# ML estimates for materials that may not exist (not first-principles results)

* niobium cobalt germanide (Nb<sub>16</sub>Co<sub>15</sub>Ge<sub>16</sub>) (space group I-43m): ML-DFT-r2SCAN resistivity times mean free path 54.8 ×10⁻¹⁶ Ω m²
* strontium copper silicide (Sr<sub>3</sub>Cu<sub>4</sub>Si<sub>4</sub>) (space group Immm): ML-DFT-r2SCAN cohesive energy 3.93 eV/atom
* Ag<sub>5</sub>Ir<sub>4</sub>Cu intermetallic (space group P4/mmm): ML-DFT-r2SCAN plasmonic quality −ε1/ε2 at 633 nm 0.71
* rubidium beryllium bromide (RbBeBr<sub>3</sub>) (space group C2/m): ML-r2SCAN+rVV10 predicted band gap with spin-orbit coupling 5.34 eV
* CaPtAu (space group Imma): ML-DFT-r2SCAN elastic constant (C44) 59.6 GPa
* Cr<sub>4</sub>ZnSiNb<sub>2</sub> (space group P-6m2): ML-DFT-r2SCAN interband ε2 (0.5 eV) 51
* barium zirconium vanadium oxide (BaZrV<sub>2</sub>O<sub>8</sub>) (space group C2/m), at 300 K: ML-DFT-r2SCAN lattice thermal conductivity in 100 nm grains 1.14 W/(m K)
* YbGaMn intermetallic (space group Pnma): ML-DFT-r2SCAN absorption of a small sphere in water (400 to 700 nm) 16.6 μm²/μm³